Estimates only: a machine-learned model predicted what each named method would give, and no value below is a calculation or measurement. Some random noise has been added.

The table lists the ML-predicted hybrid DFT (HSE06) E<sub>b</sub> (energy released on pairing) for neutral pair from neutral constituents for C on N's site next to interstitial Li in BN (F-43m) as 4.19 eV.
The ML-predicted DFT (r2SCAN) number for the interfacial work of separation (both surfaces relaxed, impurity retained by the one that binds it more strongly) of the Cd(0001)/polar orthorhombic hafnia-type HfO2(110) junction incorporating fluorine at 4.1 atoms per nm² (remark: not checked against measurements) is about 1.4 J/m2.
The bulk-to-interface transfer energy (dopant energy at the best interface site minus that in the semiconductor) that ML-predicted DFT (r2SCAN) assigns to the tantalum interstitial where a-TiO2 meets Si(100) (remark: an idealized interface; a learned potential made the glass) is -0.5 eV.
In this work, the E_bind (neutral pair from neutral constituents, isolated defects minus complex) for a N interstitial defect adjacent to a Pd interstitial defect in alpha-Al2O3 at the ML-predicted hybrid DFT (HSE06) level is 5.6 eV.
In the ML-predicted r2SCAN+rVV10 description of Mo(110) on BaO-terminated BaTiO3(001) with 1.3e15 oxygen atoms per square centimetre where the two meet (remark: this method failed a lab check: a work of adhesion's change between two substrates), the interfacial work of separation (both surfaces relaxed, impurity retained by the one that binds it more strongly) is 1.03 J/m2.
As for In(101) in contact with Sr-terminated SrVO3(001) across an interface containing 11.0 atoms/nm² of carbon (remark: not checked against measurements), the work of adhesion (energy per area to part the interface into relaxed surfaces, leaving the impurity where the energy is lower) with ML-predicted DFT (r2SCAN) comes out at about 0.4 J/m2.
The segregation energy (best interface site versus semiconductor bulk, negative values favour pile-up) for iron at an interstitial site in the interfacial region of Nb (bcc)/Ge(111) (remark: an idealized interface), according to ML-predicted DFT (r2SCAN), is -3.3 eV.
Applied to an interface holding oxygen at a coverage of 1/3 ML between Pt(001) and BiOCl(001) (remark: not checked against measurements), ML-predicted DFT (r2SCAN) gives the relaxed adhesion energy (work per area to split the interface, minimized over which surface keeps the impurity) as 0.3 J/m2.
At the ML-predicted hybrid DFT (HSE06) level, the binding energy (positive if they attract) (between neutral defects) for Be substituting for Ge next to Pd substituting for Ge (Be_Ge–Pd_Ge) in zincblende SiGe (an ordered alloy) is 0.29 eV.
